Machine-learning estimates, not calculations

compound  symmetry  system  functional  migration barrier [eV]
tetragonal zirconium(IV) oxide  -  migration of the Be_Zr–Va_Zr pair, q = -6  ML-estimated DFT (r2SCAN)  2.25
aluminium arsenide  -  interstitial Lu (Lu_i) diffusion, q = +3  surrogate hybrid DFT (HSE06)  1.67
orthorhombic disilicon dinitride oxide  -  interstitial vanadium diffusion, q = +1  estimated DFT (r2SCAN)  0.52
cuprite red copper oxide  -  interstitial Zn (Zn_i) diffusion, q = +2  surrogate DFT (r2SCAN)  0.36
bulk 2H-moly disulfide  -  interstitial Ni (Ni_i) diffusion, q = +2  surrogate DFT (r2SCAN)  1.05
zinc telluride  -  migration of the As_Te–Va_Te pair, q = +2  estimated DFT (r2SCAN)  1.36
orthorhombic yttrium(III) fluoride  -  interstitial Hf (Hf_i) diffusion, q = +2  ML-DFT (r2SCAN)  1.82
ordered crystalline indium gallium zinc oxide  -  interstitial W (W_i) diffusion, q = +1  surrogate hybrid DFT (HSE06)  1.07
Ge  Fd-3m  Se migration by the vacancy mechanism, diamond-cubic, on Ge's site, paired with a vacancy of Ge, charge -2  ML-estimated hybrid DFT (HSE06)  1.39
cadmium(II) telluride  -  interstitial Sn (Sn_i) diffusion, q = +2  ML-estimated DFT (r2SCAN)  0.93
3C-carborundum  -  interstitial Ti (Ti_i) diffusion, q = 0  surrogate DFT (r2SCAN)  2.31
fluorite-type cobalt disilicide  -  migration of the Al_Si–Va_Si pair  ML-estimated DFT (r2SCAN)  2.01
rhombohedral lanthanum aluminium oxide  -  interstitial Ta (Ta_i) diffusion, q = +5  ML-estimated hybrid DFT (HSE06)  3.53
Ga2O3  C2/m  Bi migration by the interstitial mechanism, β-phase, charge +5  ML-predicted DFT (r2SCAN)  1.84
aluminium nitride  -  interstitial Ge (Ge_i) diffusion, q = -2  ML-predicted hybrid DFT (HSE06)  1.7
TiO2  P42/mnm  W migration by the interstitial mechanism, rutile, charge +2  ML-estimated DFT (r2SCAN)  1.86
α-quartz germanium(IV) oxide  -  interstitial Ga (Ga_i) diffusion, q = -1  ML-predicted hybrid DFT (HSE06)  1.27
rhombohedral lithium metatantalate  -  interstitial Fe (Fe_i) diffusion, q = +3  estimated hybrid DFT (HSE06)  1.94
diamond-cubic carbon  -  migration of the Pt_C–Va_C pair, q = 0  ML-predicted DFT (r2SCAN)  8.13
fluorite-type calcium difluoride  -  interstitial Mo (Mo_i) diffusion, q = +2  ML-predicted DFT (r2SCAN)  1.78
hexagonal lanthanum sesquioxide  -  interstitial vanadium diffusion, q = +3  surrogate DFT (r2SCAN)  1.62
WSe2  P63/mmc  Pt migration by the interstitial mechanism, bulk 2H, charge +2  ML-predicted DFT (r2SCAN)  1.21
rock-salt titanium(IV) carbide  -  migration of the Y_C–Va_C pair  estimated DFT (r2SCAN)  5.07
elemental silicon  -  migration of the Ta_Si–Va_Si pair, q = -2  ML-predicted hybrid DFT (HSE06)  2.11
indium monophosphide  -  interstitial Mo (Mo_i) diffusion, q = +1  estimated hybrid DFT (HSE06)  1.1
C54 titanium disilicide  -  migration of the Cl_Ti–Va_Ti pair  ML-estimated DFT (r2SCAN)  3.82
HfO2  Pca21  N migration by the interstitial mechanism, polar orthorhombic, charge -3  estimated hybrid DFT (HSE06)  1.25
gallium mononitride  -  interstitial Te (Te_i) diffusion, q = 0  estimated DFT (r2SCAN)  1.36
SrTiO3  I4/mcm  N migration by the interstitial mechanism, tetragonal, charge -3  ML-predicted hybrid DFT (HSE06)  1.59
bixbyite scandium sesquioxide  -  interstitial Fe (Fe_i) diffusion, q = +3  ML-estimated DFT (r2SCAN)  1.53
gallium monoarsenide  -  interstitial Cr (Cr_i) diffusion, q = +3  surrogate DFT (r2SCAN)  1.32
elemental rhodium  -  migration of the I_Rh–Va_Rh pair  surrogate DFT (r2SCAN)  1.76